Estimated by a model fitted to DFT

Compound & Symmetry & System & Theory & Result \\
\hline
zinc-blende ZnSe & F-43m & Lu on Zn's site next to interstitial Co & ML-estimated HSE06 & association energy for neutral pair from neutral constituents (positive means attraction) 0.25 eV \\
Si & - & fluorine interstitial defect complexed with a manganese interstitial defect & estimated HSE06 & association energy for ($\mathrm{F_{i}}$-$\mathrm{Mn_{i}}$)$^{2+}$ from $\mathrm{F_{i}}^{+}$ + $\mathrm{Mn_{i}}^{+}$ (positive means attraction) 0.39 eV \\
cuprite Cu$_2$O & - & hydrogen interstitial defect complexed with a nickel interstitial defect & ML-predicted HSE06 & association energy for ($\mathrm{H_{i}}$-$\mathrm{Ni_{i}}$)$^{0}$ from $\mathrm{H_{i}}^{0}$ + $\mathrm{Ni_{i}}^{0}$ (positive means attraction) 0.5 eV \\
monoclinic HfO$_2$ & P2$_1$/c & niobium atom occupying a hafnium lattice site complexed with a cobalt interstitial defect & ML-predicted HSE06 & association energy for neutral pair from neutral constituents (positive means attraction) 0.44 eV \\
monoclinic HfZrO$_4$ & Pc & beryllium atom occupying a zirconium lattice site complexed with a germanium atom occupying a zirconium lattice site, ordered alloy & ML-predicted HSE06 & association energy for ($\mathrm{Be_{Zr}}$-$\mathrm{Ge_{Zr}}$)$^{4-}$ from $\mathrm{Be_{Zr}}^{2-}$ + $\mathrm{Ge_{Zr}}^{2-}$ (positive means attraction) 0.01 eV \\
beta-Si$_3$N$_4$ & - & gallium atom occupying a silicon lattice site complexed with a strontium atom occupying a silicon lattice site & ML-predicted HSE06 & association energy for E$_F$ at midgap (positive means attraction) -1.13 eV \\
2H-WSe$_2$ & - & aluminum atom occupying a tungsten lattice site complexed with a sulfur atom occupying a selenium lattice site & ML-predicted HSE06 & association energy for ($\mathrm{Al_{W}}$-$\mathrm{S_{Se}}$)$^{0}$ from $\mathrm{Al_{W}}^{0}$ + $\mathrm{S_{Se}}^{0}$ (positive means attraction) 0.22 eV \\
hafnon (HfSiO$_4$) & - & sodium atom occupying a hafnium lattice site complexed with a selenium atom occupying an oxygen lattice site & estimated HSE06 & association energy for neutral pair from neutral constituents (positive means attraction) 4.21 eV \\
monoclinic InGaZnO$_4$ & P2/m & iron atom occupying an indium lattice site complexed with a vacant oxygen site, ordered alloy & ML-estimated HSE06 & association energy for ($\mathrm{Fe_{In}}$-$\mathrm{Va_{O}}$)$^{2+}$ from $\mathrm{Fe_{In}}^{0}$ + $\mathrm{Va_{O}}^{2+}$ (positive means attraction) 0.12 eV \\
3C-SiC & - & vacant silicon site complexed with a chlorine interstitial defect & ML-estimated HSE06 & association energy for ($\mathrm{Va_{Si}}$-$\mathrm{Cl_{i}}$)$^{-}$ from $\mathrm{Va_{Si}}^{-}$ + $\mathrm{Cl_{i}}^{+}$ + e⁻ (positive means attraction) 4.19 eV \\
cassiterite (SnO$_2$) & - & fluorine atom occupying an oxygen lattice site complexed with a silicon atom occupying an oxygen lattice site & estimated HSE06 & association energy for ($\mathrm{F_{O}}$-$\mathrm{Si_{O}}$)$^{+}$ from $\mathrm{F_{O}}^{+}$ + $\mathrm{Si_{O}}^{0}$ (positive means attraction) 0.47 eV \\
hexagonal BN & - & lutetium atom occupying a boron lattice site complexed with a zinc atom occupying a boron lattice site & estimated HSE06 & association energy for ($\mathrm{Lu_{B}}$-$\mathrm{Zn_{B}}$)$^{-}$ from $\mathrm{Lu_{B}}^{0}$ + $\mathrm{Zn_{B}}^{-}$ (positive means attraction) 0.17 eV \\
2H-MoS$_2$ & P6$_3$/mmc & nitrogen atom occupying a sulfur lattice site complexed with a vacant molybdenum site & surrogate HSE06 & association energy for ($\mathrm{N_{S}}$-$\mathrm{Va_{Mo}}$)$^{-}$ from $\mathrm{N_{S}}^{0}$ + $\mathrm{Va_{Mo}}^{-}$ (positive means attraction) 0.48 eV \\
cubic diamond (C) & - & substitutional palladium dopant complexed with a substitutional vanadium dopant & surrogate HSE06 & association energy for neutral pair from neutral constituents (positive means attraction) 3.04 eV \\
zinc-blende SiGe & F-43m & F on Ge's site next to P on Si's site, an ordered alloy & ML-predicted HSE06 & association energy for neutral pair from neutral constituents (positive means attraction) 1.7 eV \\
alpha-quartz SiO2 & P3221 & B on Si's site next to interstitial O & estimated HSE06 & association energy for E$_F$ at the VBM (positive means attraction) 1.84 eV \\